Rough figures, taken from calculations and perturbed at random.

The intergranular segregation free energy for cadmium in titanium at 900 K, according to approximate r2SCAN, is about -0.19 eV.
Density functional theory with approximate r2SCAN+rVV10 with HSE06 band edges puts the hole barrier from MoTe$_2$ into ZrSSe for ZrSSe on MoTe2 (remark: unreliable, as it has next to no gap; this method failed a lab check: barrier for holes) at 0.45 eV.
The approximate r2SCAN ΔE$_{seg}$ (In$_{0.5}$Al$_{0.5}$As bulk → interface) for Mg in place of Al or In at the interface of In0.5Al0.5As on InP(001) (1.43×10¹⁴ per cm²) is 0.0 eV.
Approximate r2SCAN puts the binding energy of the complex for (Cl$_\text{C}$–Ga$_\text{Si}$)$^{2-}$ from Cl$_\text{C}^{-}$ + Ga$_\text{Si}^{-}$ (positive = bound) for Cl on C's site next to Ga on Si's site in 4H-SiC (P63mc) at 0.80 eV.
Applied to vacancy-assisted diffusion of substitutional N on O sites in bixbyite Sc$_2$O$_3$ (Ia-3, q = -1), approximate r2SCAN gives the peak energy of the highest guest-atom jump as 2.67 eV.
With approximate HSE06, the ε(3+/+) − E$_v$ for a vacancy–N defect pair (V$_\text{O}$–N$_\text{O}$) in ferroelectric orthorhombic HfO$_2$ (remark: a level of N_O–v_O may be missing) is 2.20 eV.
For As migration by the interstitial mechanism in WSe2 (P63/mmc, bulk 2H, charge +1, unpaired electrons: 2) (remark: r2SCAN's barrier changed by -0.17 eV from the smaller supercell to the larger, so it may not be converged in the cell's size), the approximate HSE06 barrier to migration along the (0 0 1) plane is 0.02 eV.
The table lists the approximate HSE06 metastable ε(0/−) − E$_v$ for a H–Mg defect pair (H$_\text{i}$–Mg$_\text{Al}$) in wurtzite AlN as 5.14 eV.
The value we adopt for the approximate HSE06 metastable E$_c$ − ε(0/−) of a H–vacancy defect pair (H$_\text{i}$–V$_\text{Zn}$) in zinc-blende ZnSe is 2.0 eV.
Method: approximate r2SCAN; property: impurity energy at the interface relative to the Ge interior; structure: Pb incorporated on Ge or Si sites at the boundary between the Ge layer and the underlying Si(110) (1.59×10¹⁴ per cm²); value: 0.01 eV.
Q: What is the approximate r2SCAN with HSE06 band edges φ$_{Bn}$ for HfZn$_2$ on Ge(111) (remark: this method failed its lab check)? A: 0.23 eV.
